Surrogate-model predictions

orthorhombic Ag3Sn(001)/orthorhombic NbB(001) interface by ML-r2SCAN+rVV10 -> work of separation 2.52 J/m²
AlN(11−20)–Mo(110) interface by ML-r2SCAN+rVV10 (remark: this method failed its lab check) -> work of separation 2.53 J/m²
Pnma PdGe(111) on I41/a BaAu2O4(110) by ML-r2SCAN+rVV10 (remark: this method failed a lab check: work of separation) -> work of separation 1.96 J/m²
Chevrel-phase Mo3Te4(10-11)/tetragonal YB4(001) interface by ML-r2SCAN+rVV10 -> work of separation 1.98 J/m²